Machine-learning estimates, not calculations

4H-SiC, S replacing C next to O replacing Si (SC–OSi) by ML-HSE06 (remark: shallow levels aren't counted) -> charge-state transition level (+2/+1) referenced to the VBM 1.74 eV